Machine-learning estimates, not calculations

{"formula": "monoclinic HfO2", "case": "scandium at a hafnium site beside a nitrogen atom occupying an oxygen site", "xc": "estimated HSE06", "fixed-charge binding energy for N_O(-1) + Sc_Hf(-1) → N_O–Sc_Hf(-2) [eV]": -0.4}
{"formula": "ZrO2", "sg": "P42/nmc", "case": "Pt interstitial carrying total charge +4, tetragonal", "xc": "ML-estimated r2SCAN", "migration enthalpy [eV]": 2.83}
{"formula": "rutile GeO2", "sg": "P42/mnm", "case": "C_O substitution next to substitutional sodium on the germanium sublattice", "xc": "estimated HSE06", "remark": "shallow levels aren't counted", "transition level below conduction band (+3/+2) [eV]": 2.09}
{"formula": "wurtzite GaN", "case": "nearest-neighbor pair of the Ga vacancy and substitutional Hf on the Ga sublattice", "xc": "ML-estimated HSE06", "binding energy (positive if they attract) (Fermi level at the conduction band's bottom) [eV]": 1.88}
{"formula": "C", "sg": "Fd-3m", "case": "Pd interstitial, q = +2, diamond-cubic", "xc": "ML-r2SCAN", "migration barrier [eV]": 2.14}
{"formula": "β-Ga2O3", "case": "nearest-neighbour configuration of a single W atom replacing Ga and a single Ga interstitial", "xc": "ML-HSE06", "remark": "shallow levels aren't counted", "ε(+1/0) referenced to the valence band edge [eV]": 4.02}
{"formula": "4H-SiC", "case": "complex of In on the C site and interstitial Be", "xc": "ML-HSE06", "fixed-charge binding energy for In_C(0) + Be_i(+2) → In_C–Be_i(+2) [eV]": 1.07}
{"formula": "α-Al2O3", "case": "Se on O's site next to Y on Al's site", "xc": "ML-HSE06", "neutral-state association energy [eV]": 0.16}
{"formula": "wurtzite AlN", "sg": "P63mc", "case": "single C atom replacing Al in the first coordination shell of an interstitial H atom", "xc": "ML-predicted HSE06", "neutral binding energy [eV]": 4.66}
{"formula": "zinc-blende GaAs", "case": "Si_Ga substitutional defect as a nearest neighbour of the In-on-Ga substitution", "xc": "ML-HSE06", "binding energy (positive if they attract) (In_Ga(0) + Si_Ga(+1) → In_Ga–Si_Ga(+1)) [eV]": 0.02}